# ML estimates

| Crystal | Space group | Functional | Bulk modulus [GPa] |
|---|---|---|---|
| Ba(O2)2 | No. 15 | ML-r2SCAN+rVV10 | 38.1 |
| Cs2Li3TlO4 | P21/c | ML-r2SCAN meta-GGA | 45.9 |
| LiDyW2O8 | No. 13 | ML-r2SCAN meta-GGA | 92 |
| PdCu6Cd | No. 12 | ML-r2SCAN meta-GGA | 147 |
| Ba2Ac6N7 | No. 42 | ML-r2SCAN meta-GGA | 73 |
| Hf4Sr3CuPb4 | No. 215 | ML-r2SCAN meta-GGA | 57 |
| Mg3AuZn8 | No. 160 | ML-r2SCAN meta-GGA | 84 |
| Ta3B | P-3m1 | ML-r2SCAN meta-GGA | 230 |
| SnCu2GaF8 | No. 12 | ML-r2SCAN meta-GGA | 52 |
| Ti2Rh3Ge | No. 65 | ML-r2SCAN meta-GGA | 210 |
| TiCo4Al | No. 1 | ML-DFT (PBEsol) | 212 |
| Hf7Pa2PbAuO22 | C2 | ML-r2SCAN meta-GGA | 182 |